Estimated by a model fitted to DFT

When the Hf_Ga-N_i complex in wurtzite GaN [P63mc] is calculated with ML-HSE06, the complex binding energy for total charge +2 is -0.49 eV.